ML-DFT-r2SCAN predicts that a dilute Zr solute in Ge [I41/amd] has a solution energy relative to the elemental solute of -0.02 eV.